Estimates, from a fitted model

Columns: ML-estimated φ [electron-volts]; ML-estimated shear modulus [GPa]
BrNO 5.42 5.5
ZrS1.42Se0.58 5.30 25.5
SbTeBr 5.12 11.4
InTeF (P3m1) 4.93 14.4
Tb5Si3O 3.10 52
CsSe 3.25 6.5
Au0.95Ag0.05 5.19 29.8
Ni3Pt3PbO7 4.94 62
SrSi4 3.90 41.3
Ga6Li 4.13 30.8
Sr0.93La2.07Mn2O7 (I4/mmm) 3.75 70
P0.97Sb0.03 4.51 20.9
La0.97Sr0.03B6 2.81 124
Ba1.6Dy0.4Si 2.13 16.1
Ca0.36Sr0.64Co1.91As2 3.73 40.6
CsP2Ru2 1.57 33.9